ML-r2SCAN, quasi-harmonic to first order predicts that Li4ZnAl2 (R-3m) has a mean linear thermal expansion coefficient at 300 K from r2SCAN of 28.9 10⁻⁶/K.

ML-r2SCAN, quasi-harmonic to first order predicts that Er3Al7O5F20 (Fdd2) has a mean linear thermal expansion coefficient at 300 K from r2SCAN of 8.7 10⁻⁶/K.

ML-DFT (r2SCAN) gives Ca3Hf2ScTi2Ir8 (P-1) a mean linear CTE at 300 K of 8.2 10⁻⁶/K.

ML-DFT (r2SCAN) predicts that the Ru-Au compound Ru3Au5 (P4/mmm) has a mean linear CTE at 300 K of 13.3 10⁻⁶/K.

ML-r2SCAN, quasi-harmonic to first order gives Ti3Si3BRu6Pb6 (R-3m) a mean linear thermal expansion coefficient at 300 K from r2SCAN of 9.8 10⁻⁶/K.

ML-DFT (r2SCAN) predicts that Sc3O4 (scandium oxide) (P321) has a mean linear CTE at 300 K of 8.9 10⁻⁶/K.

ML-r2SCAN, quasi-harmonic to first order gives Zr7Al6Cu2N4O18 (P1) a mean linear thermal expansion coefficient at 300 K from r2SCAN of 5.8 10⁻⁶/K.

ML-r2SCAN+rVV10, quasi-harmonic to first order gives K26AgBi9 (P63/mcm) a mean linear thermal expansion coefficient at 300 K from r2SCAN of 30.4 10⁻⁶/K.

ML-r2SCAN, quasi-harmonic to first order gives Sm2Hf2O7 (Fd-3m) a mean linear thermal expansion coefficient at 300 K from r2SCAN of 10.4 10⁻⁶/K.

ML-r2SCAN, quasi-harmonic to first order predicts that Mg2FeB3H3 (P4mm) has a mean linear thermal expansion coefficient at 300 K from r2SCAN of 13.0 10⁻⁶/K.

ML-DFT (r2SCAN) predicts that BaCa3O4 (Cmmm) has a mean linear CTE at 300 K of 14.0 10⁻⁶/K.

ML-r2SCAN, quasi-harmonic to first order gives Mn(AsO3)2 (P21/c) a mean linear thermal expansion coefficient at 300 K from r2SCAN of 6.8 10⁻⁶/K.